A (121) slab of Hg3Fe2MgSe4S2 (Pmm2) (from the bulk band edges) was studied in ML-hybrid DFT (HSE06), where its ionization potential equals 6.00 eV.

Within ML-DFT (r2SCAN), a (101) slab of Ga2Sr2O5 (P21/c) (from the bulk band edges) is found to have an ionization potential of 5.51 eV.

Within ML-hybrid DFT (HSE06), a (001) slab of LiSrF3 (Pnma) (from the bulk band edges) is found to have an ionization potential of 9.20 eV.

The (101) surface of Sc4Mo2Pt2Cl2O11 (I41/amd) (from the bulk band edges) was studied in ML-DFT (r2SCAN), where its ionization potential equals 5.12 eV.

A (101) slab of BaLiSb (Pnma) (from the bulk band edges) was studied in ML-hybrid DFT (HSE06), where its ionization potential equals 2.81 eV.

Within ML-hybrid DFT (HSE06), a (14-50) slab of InY3O6 (R-3) (from the bulk band edges) is found to have an ionization potential of 6.14 eV.

Within ML-r2SCAN+rVV10, a (10-1) slab of TeSeO (P21/m) (from the bulk band edges) is found to have an ionization potential of 5.57 eV.

The (10-12) surface of MgMoN2 (P63/mmc) (from the bulk band edges) was studied in ML-hybrid DFT (HSE06), where its ionization potential equals 4.32 eV.